{"compound": "CuSe", "space_group": "I4/m", "method": "ML-HSE", "formation energy [eV per atom]": -0.20}
{"compound": "junction between Cd0.625Hg0.375S and Hg0.375Cd0.625S0.875Te0.125, strained to InP (001)", "method": "ML-HSE06 + spin-orbit coupling", "remark": "this method failed a lab check", "hole barrier from the first layer into the second [eV]": -0.33}
{"compound": "K2NaCrO3F3", "space_group": "R3", "method": "ML-r²SCAN+rVV10", "shear modulus [GPa]": 17.7}
{"compound": "GdTaTi12Pd18", "space_group": "P1", "method": "ML-GGA-PBEsol", "resistivity at 300 K [μΩ cm]": 83}
{"compound": "CsMgTl11", "space_group": "C2/m", "method": "ML-r²SCAN+rVV10", "estimated band gap [eV]": 0.00}
{"compound": "Sr3ZrO5", "space_group": "Immm", "method": "ML-HSE", "electronic permittivity": 3.51}
{"compound": "VO(AsO4)", "space_group": "C2", "method": "ML-r²SCAN+U", "mean linear thermal expansion at 300 K [ppm/K]": 11.7}
{"compound": "Sr2Ge(100)/hexagonal MoTe2(0001)", "method": "ML-r²SCAN+rVV10 with HSE06 band edges", "valence offset (film less substrate) [eV]": 0.88}
{"compound": "CePt5", "space_group": "P6/mmm", "method": "ML-r²SCAN, quasi-harmonic to first order", "mean linear thermal expansion at 300 K by r2SCAN [10⁻⁶/K]": 9.4}
{"compound": "amorphous Hf69Co24Al7 oxide", "method": "ML-r²SCAN", "remark": "a learned potential made the glass", "static dielectric constant": 17.9}
{"compound": "LaScO3/La0.5Y0.5Al0.75Sc0.25O3 on KTaO3(001)", "method": "an ML model of a dielectric-dependent hybrid + spin-orbit coupling", "remark": "this method failed a lab check", "electron barrier from the first layer into the second [eV]": 0.37}
{"compound": "ML GeSe on an Ir(110) electrode", "method": "ML-r²SCAN+rVV10", "unrelaxed work of separation [J/m²]": 4.31}